These calculated values have been blurred a little, so none is exact

1. monoclinic HfO2, Cu interstitial beside Si at a Hf site: approximate HSE06 binding energy of the +3 complex 1.09 eV
2. alpha-Al2O3, nearest-neighbour pair of the Mg_Al substitutional defect and Mg substituting for Al: approximate HSE06 binding energy (positive if they attract) (Mg_Al(0) + Mg_Al(+1) → Mg_Al–Mg_Al(+1)) 0.12 eV
3. monoclinic ZrO2 (space group P21/c), complex of Y on the Zr sublattice and interstitial H at nearest-neighbour separation: approximate HSE06 equilibrium binding energy at the conduction band's bottom 0.08 eV
4. wurtzite GaN (space group P63mc), Si on the Ga site beside substitutional C on the N sublattice: approximate HSE06 energy gain upon C_N(-1) + Si_Ga(+1) → C_N–Si_Ga(0) 0.37 eV
5. 4H-SiC, F atom at an interstitial site beside F at a C site: approximate HSE06 complex binding energy, F_C(+3) + F_i(-1) → F_C–F_i(+2) 5.35 eV